Surrogate-model predictions

crystal, functional, remark, work of separation W_sep [J/m^2]
BaNiF6(10-10)/ScNbO4(010) junction, ML-estimated r²SCAN+rVV10, -, 0.8
RbBr(110)/LaLuO3(100) junction, ML-estimated r²SCAN+rVV10, -, 0.5
Mo5Si3(100)/AlN(10-10) junction, ML-estimated r²SCAN+rVV10, this method failed a lab check: work of separation, 2.5
V(110) in contact with RuO2(110), ML-estimated r²SCAN+rVV10, "this method has passed no lab check, and failed one on pairs that react", 5.9
IrO2(110)/Mo3Ge(100) junction, ML-estimated r²SCAN+rVV10, -, 3.6
P-3m1 SrMg2As2(0001) on R-3m RbPrSe2(0001), ML-estimated r²SCAN+rVV10, -, 0.4
Pmmn CuTe(001) on P6/mmm HfB2(10-11), ML-estimated r²SCAN+rVV10, -, 0.9
Sr(10-11)/Pb2ZrTiO6(110) [perovskite (100)] junction, ML-estimated r²SCAN+rVV10, this method failed a lab check: work of separation, 2.1
HfB2(10-11)/Y2C(0001) junction, ML-estimated r²SCAN+rVV10, -, 2.8
Pm-3m CuAu3(110) on Pna21 BiInO3(100), ML-estimated r²SCAN+rVV10, this method failed a lab check: work of separation, 1.5
I-42d CuAlS2(110) on F-43m HfPdSn(100), ML-estimated r²SCAN+rVV10, -, 1.3
YB12(111)/CoSn2(100) junction, ML-estimated r²SCAN+rVV10, -, 2.3
Os(0001) in contact with Nb-terminated Nb2AlC(0001), ML-estimated r²SCAN+rVV10, "this method has passed no lab check, and failed one on pairs that react", 6
TiSi(001)/ScS(100) junction, ML-estimated r²SCAN+rVV10, -, 1.4
Im-3m Nb(110) on P6322 Ni3N(11-21), ML-estimated r²SCAN+rVV10, -, 4.9
VB(001)/NbIr3(110) junction, ML-estimated r²SCAN+rVV10, -, 6.3
BAs(110)/ZnO2H2(001) junction, ML-estimated r²SCAN+rVV10, -, 1.8
Y(0001) in contact with LiAlO2(100), ML-estimated r²SCAN+rVV10, this method failed a lab check: a work of adhesion's change between two substrates, 0.7
Ti8C5(01-12)/TiC(100) junction, ML-estimated r²SCAN+rVV10, -, 4.5
AgMg(110) in contact with TaC(110), ML-estimated r²SCAN+rVV10, "this method has passed no lab check, and failed one on pairs that react", 2.8
MgAl2O4(111)/Mg2GeO4(111) junction, ML-estimated r²SCAN+rVV10, -, 4.6
I4/m Ti5Se4(110) on P4/mbm Mo3B2(100), ML-estimated r²SCAN+rVV10, -, 2.3
Ta(111)/SrF2(111) junction, ML-estimated r²SCAN+rVV10, this method failed a lab check: work of separation, 0.9
NbIr(101)/SrPd2(111) junction, ML-estimated r²SCAN+rVV10, -, 2.6